Learned estimates of DFT results for materials that may not exist (not first-principles results):

Task: estimate the ML model of the study of adsorption in HSE06+D4 (starting from r²SCAN's structures) result for the (001) surface of Nd5Co2O12 (C2/m).
Answer: energy of adsorption of hydrogen from D4-corrected HSE06 -2.4 eV

Task: estimate the ML-DFT-r2SCAN result for Al and Ge on each other's sites in Mn4AlGeC2 (P-6m2) (charge: 0).
Answer: site-exchange energy for two neighboring atoms -0.1 eV

Q: What does ML-DFT-PBEsol give for cubic Fe3As (Pm-3n, cubic)?
A: The electron-phonon resistivity at 300 K is 30 micro-ohm cm.

Task: estimate the ML-DFT-HSE06 result for N on O's site in ZrO2 (P21/c) (remark: further charges may be stable).
Answer: (0/−) level relative to the valence band maximum 2.0 eV